Estimates for ideal, clean interfaces

Task: estimate the estimated r2SCAN+rVV10 result for Pnma PtSi(101) on P42/mnm TiO2(110) (remark: this method failed a lab check: work of separation).
Answer: work of interfacial separation 0.96 J/m2

Q: What does estimated r2SCAN+rVV10 give for Im-3m Na(110) on Pm-3m VIr3(100)?
A: The work of interfacial separation is 1.83 J/m2.